Approximate values from a learned model for possibly hypothetical materials (not simulated directly).

amorphous Bi–La–O (35.6 at.% Bi, 4.4 at.% La and 60 at.% O) | ML-r²SCAN with HSE06's shift (remark: a learned potential made the glass; this method failed a lab check) | estimated optical band gap Eg from the Tauc plot 3.0 eV
amorphous Al–B–O–N (23.7 at.% Al, 18.6 at.% B, 46.2 at.% O and 11.5 at.% N) | ML-r²SCAN with HSE06's shift (remark: a learned potential made the glass; this method failed a lab check) | estimated optical band gap Eg from the Tauc plot 5.6 eV
amorphous Si–Hf–Sr–O (16.9 at.% Si, 15.3 at.% Hf, 1.7 at.% Sr and 66.1 at.% O) | ML-r²SCAN with HSE06's shift (remark: a learned potential made the glass; this method failed a lab check) | estimated optical band gap Eg from the Tauc plot 6.0 eV
amorphous B–P–Sr–O (29.8 at.% B, 5.7 at.% P, 2.7 at.% Sr and 61.8 at.% O) | ML-r²SCAN with HSE06's shift (remark: a learned potential made the glass; this method failed a lab check) | estimated optical band gap Eg from the Tauc plot 7.6 eV
amorphous Ti–Ge–Si–O (12.7 at.% Ti, 12.3 at.% Ge, 8.3 at.% Si and 66.7 at.% O) | ML-r²SCAN with HSE06's shift (remark: a learned potential made the glass; this method failed a lab check) | estimated optical band gap Eg from the Tauc plot 4.7 eV
amorphous Hf–Y–Ti–O–N (19.5 at.% Hf, 8.9 at.% Y, 7.1 at.% Ti, 60.7 at.% O and 3.9 at.% N) | ML-r²SCAN with HSE06's shift (remark: a learned potential made the glass; this method failed a lab check) | estimated optical band gap Eg from the Tauc plot 4.0 eV
amorphous Si67Al29Zn4 oxide | ML-r²SCAN with HSE06's shift (remark: a learned potential made the glass; this method failed a lab check) | estimated optical band gap Eg from the Tauc plot 6.2 eV
amorphous Al40B27Si26Zr7 oxide | ML-r²SCAN with HSE06's shift (remark: a learned potential made the glass; this method failed a lab check) | estimated optical band gap Eg from the Tauc plot 5.9 eV
amorphous Hf–La–Ti–Al–O (23.3 at.% Hf, 5.9 at.% La, 3.1 at.% Ti, 2.4 at.% Al and 65.3 at.% O) | ML-r²SCAN with HSE06's shift (remark: a learned potential made the glass; this method failed a lab check) | estimated optical band gap Eg from the Tauc plot 4.5 eV
amorphous SnSbSe (atomic ratio Sn:Sb:Se = 6:27:67) | ML-r²SCAN with HSE06's shift (remark: a learned potential made the glass; this method failed a lab check) | estimated optical band gap Eg from the Tauc plot 1.2 eV
amorphous P61Al39 oxide | ML-r²SCAN with HSE06's shift (remark: a learned potential made the glass; this method failed a lab check) | estimated optical band gap Eg from the Tauc plot 7.3 eV
amorphous In–Sn–W–Si–O (19 at.% In, 9.9 at.% Sn, 3.9 at.% W, 2.5 at.% Si and 64.8 at.% O) | ML-r²SCAN with HSE06's shift (remark: a learned potential made the glass; this method failed a lab check) | estimated optical band gap Eg from the Tauc plot 3.0 eV